Values estimated by a neural network for known or invented materials.

| crystal | space group | method | result |
|---|---|---|---|
| tetragonal neodymium oxytelluride | I4/mmm | ML-HSE06, on the structure from r²SCAN | ε_inf 5.98 |
| GeBiBS4 | P-1 | ML-r²SCAN and r²SCAN+rVV10 | ε_inf 7.29 |
| monoclinic MnFe₃As₈O₂₀ | P2₁ | ML-r2SCAN | ε_∞ (r2SCAN) 4.06 |
| BiAg7O12 | Im-3 | ML-PBEsol+U, on the structure from r²SCAN+U | ε_inf 22.4 |
| Al2V7Si2O21 | P42/m | ML-HSE06 | ε_inf 4.48 |
| triclinic C₁₃H₁₆N₂O₅ | P1̄ | ML-HSE06 | ε_inf 2.78 |
| orthorhombic LiBiS₂ | Pnma | ML-HSE06 | ε_inf 6.99 |
| monoclinic SrAgBiSe₃ | P2₁/m | ML-HSE06 | ε_inf 8.5 |
| Rb3InBi2 | C2/m | ML-r2SCAN | ε_inf 7.87 |
| cubic PdGe₂O₆ | Pm3̄m | ML-HSE06 | ε_inf 5.53 |
| rhombohedral Sr₆MgZr(BO₃)₆ | R3̄ | ML-r2SCAN | ε_inf 3.07 |
| tetragonal Rb₂TcBr₅F | I4mm | ML-r2SCAN | ε_∞ (r2SCAN) 3.42 |
| tetragonal SrLaSbS₄ | P4̄n2 | ML-r2SCAN | ε_∞ (r2SCAN) 7.98 |
| monoclinic NdYbFeAlO₆ | P2₁ | ML-HSE06 | ε_inf 4.36 |
| trigonal BaY₂S₄ | P31m | ML-r²SCAN and r²SCAN+rVV10 | ε_inf 5.40 |
| triclinic K₃Sb₂AsSe₂S₄ | P1 | ML-r2SCAN | ε_∞ (r2SCAN) 5.50 |
| Ca3Si2Po2O10 | Cmc21 | ML-r2SCAN | ε_∞ (r2SCAN) 4.16 |
| monoclinic Al₃In₃Ni₃As₂O₁₅ | P2₁/c | ML-r²SCAN+U and HSE06 | ε_inf 3.78 |
| cubic CsRbKBi | F4̄3m | ML-r2SCAN | ε_∞ (r2SCAN) 7.09 |
| green phase Lu-211 | - | ML-r2SCAN | ε_∞ (r2SCAN) 4.72 |
| tetragonal Rb₂LiScF₆ | I4/m | ML-HSE06 | ε_inf 2.12 |
| monoclinic Au₃TaS₄ | P2/m | ML-r2SCAN | ε_∞ (r2SCAN) 8.3 |
| cubic BaAcGaTiO₆ | F4̄3m | ML-r²SCANh | ε_inf 4.75 |
| monoclinic FeB₄O₇ | P2₁/m | ML-HSE06 | ε_inf 3.15 |